These calculated values have been blurred a little, so none is exact

zinc-blende AlAs, complex of a vacancy left by a missing Al atom and interstitial H at nearest-neighbour separation | approximate HSE06 (remark: v_Al–H_i can rearrange into a lower defect; v_Al can rearrange into a lower defect) | energy released by the reaction v_Al(0) + H_i(+1) → v_Al–H_i(+1) 1.03 eV
HfSiO4 in I41/amd, nearest-neighbour configuration of substitutional Si on the Hf site and a vacancy on the Hf sublattice | approximate HSE06 (remark: Si_Hf–v_Hf(-4) may not be converged) | (-2/-4) level measured from the valence band maximum 1.74 eV